Values estimated by a neural network:

Cr(110) on a Bi₂O₃(010) substrate | ML-r2SCAN+rVV10 (remark: this method failed a lab check) | work of separation 2.05 J m⁻²
Pd(001) on MoO2(−101) (tugarinovite structure) | ML-r2SCAN+rVV10 (remark: this method failed a lab check) | work of separation 1.51 J m⁻²
Al₃Sc(111) on a Sr-terminated SrZrO₃(101) substrate | ML-r2SCAN+rVV10 (remark: this method failed a lab check) | work of separation 1.12 J m⁻²
Rh(111) on a VC(110) substrate | ML-r2SCAN+rVV10 (remark: this method failed a lab check) | work of separation 5.19 J m⁻²
Ga(010) on a LiGaO₂(100) substrate | ML-r2SCAN+rVV10 (remark: this method failed a lab check) | work of separation 1.57 J m⁻²
W(110) on ReO3(110) (rhenium trioxide structure) | ML-r2SCAN+rVV10 (remark: this method failed a lab check) | work of separation 2.78 J m⁻²
Fe(110) on an Al-terminated Ti₂AlC(0001) substrate | ML-r2SCAN+rVV10 (remark: this method failed a lab check) | work of separation 3.87 J m⁻²
Pb(001) on a TiC(110) substrate | ML-r2SCAN+rVV10 (remark: this method failed a lab check) | work of separation 2.01 J m⁻²